Approximate values from a learned model

We ran an ML model of a learned potential on amorphous As29Se48Te23 and found that its density is 4.66 g/cm³.
When a-Sn₀.₃₉In₀.₃₆Si₀.₂₅O₁.₈₂ is calculated with ML-r2SCAN+rVV10 (remark: a learned potential made the glass), the Young's modulus is 102 GPa.